Machine-learning estimates, not calculations

| compound | space group | case | functional | result |
|---|---|---|---|---|
| HfZrO4 | Pc | first-neighbour pair formed by Ti occupying one Zr site and Y at a site normally held by Hf, an ordered alloy | estimated HSE06 | complex binding energy for total charge +1 0.33 eV |
| 3C-SiC | - | Cl_C-P_Si complex | ML-HSE06 | binding energy (positive if they attract) (Cl_C(+1) + P_Si(+1) → Cl_C–P_Si(+2)) 0.6 eV |
| α-quartz SiO2 | - | Ba_Si substitutional defect in the first coordination shell of Fe substituting for Si | ML-HSE06 | binding energy (positive if they attract) (Ba_Si(+1) + Fe_Si(+1) → Ba_Si–Fe_Si(+2)) 1.05 eV |
| β-Si3N4 | P63/m | one P atom in place of a host Si atom in the first coordination shell of Zr occupying one Si site | surrogate HSE06 | energy lowering upon pairing, P_Si(+1) + Zr_Si(0) → P_Si–Zr_Si(+1) 0.28 eV |
| β-Ga2O3 | - | Br on the O site paired with a V_Ga vacancy | ML-HSE06 | reaction energy gain for Br_O(+1) + v_Ga(-1) → Br_O–v_Ga(0) 2.63 eV |
| alpha-Al2O3 | - | beryllium atom at an interstitial site next to interstitial nickel | ML-predicted HSE06 | binding energy (positive if they attract) (Be_i(+2) + Ni_i(+2) → Be_i–Ni_i(+4)) -1.31 eV |
| monoclinic HfO2 | - | vacant O site and Li on the Hf sublattice on neighbouring sites | estimated HSE06 | reaction energy gain for Li_Hf(-1) + v_O(+2) → Li_Hf–v_O(+1) 1.75 eV |
| zinc-blende GaAs | F-43m | I-on-As substitution with Al substituting for Ga as its nearest neighbour | ML-estimated HSE06 | binding energy (positive if they attract) (Al_Ga(0) + I_As(+2) → Al_Ga–I_As(+2)) 0.03 eV |
| monoclinic ZrO2 | P21/c | O vacancy directly beside the F_i defect | ML-predicted HSE06 | neutral complex dissociation energy 3.83 eV |
| SiGe, ordered as zinc blende (the real alloy is random) | - | In_Si substitutional defect as a nearest neighbour of the Si vacancy | ML-estimated HSE06 | energy lowering upon pairing, In_Si(-1) + v_Si(-2) → In_Si–v_Si(-3) -0.15 eV |
| zircon-type ZrSiO4 | - | interstitial Cr next to interstitial Cu | surrogate HSE06 | E_B (neutral) 1.16 eV |
| bulk hexagonal BN | - | Cu_B substitutional defect paired with the H interstitial at nearest-neighbour distance | estimated HSE06 | binding energy of the complex formed via Cu_B(0) + H_i(+1) → Cu_B–H_i(+1) 1.51 eV |
| diamond (C) | - | B on C's site next to Zn on C's site | ML-predicted HSE06 | Fermi-level-dependent binding energy at mid-gap 0.14 eV |
| rock-salt MgO | - | Be_Mg-Sc_Mg complex | ML-predicted HSE06 | binding energy (positive if they attract) (Be_Mg(0) + Sc_Mg(+1) → Be_Mg–Sc_Mg(+1)) 0.21 eV |
| crystalline InGaZnO4, with Ga and Zn ordered in rows | - | substitutional Mn on the Zn sublattice beside Ba on the Zn site | ML-estimated HSE06 | complex binding energy, Ba_Zn(+1) + Mn_Zn(+2) → Ba_Zn–Mn_Zn(+3) -0.13 eV |
| wurtzite GaN | - | interstitial F atom next to an interstitial Li atom | ML-HSE06 | binding energy (positive if they attract) (between neutral defects) 3.43 eV |